Surrogate-model predictions

We ran surrogate HSE06 on a Cu–Be defect pair (Cu_i–Be_Hf) in monoclinic hafnium oxide and found that its binding energy (neutral defects, isolated defects minus complex) is 7.19 eV. When an Al–P defect pair (Al_i–P_O) in theta-alumina is calculated with ML-estimated HSE06, the binding energy (P_O[+1] + Al_i[+3] ⇌ (P_O-Al_i)[+4], isolated defects minus complex) is -0.4 eV. We ran ML-estimated HSE06 on a Ga–Cl defect pair (Ga_i–Cl_N) in gallium nitride (GaN) and found that its binding energy (Cl_N[+2] + Ga_i[+1] ⇌ (Cl_N-Ga_i)[+3], isolated defects minus complex) is -1.08 eV. We ran surrogate HSE06 on Pt on C's site next to interstitial Na in 4H-SiC in P63mc and found that its binding energy (Fermi level at the conduction band minimum, isolated defects minus complex) is 1.49 eV.